crystalline Ti$_3$HfN$_4$/a-Al$_2$O$_3$ | ML-r²SCAN (remark: a learned potential made the glass) | ideal work of separation with unrelaxed surfaces: 1.37 J/m²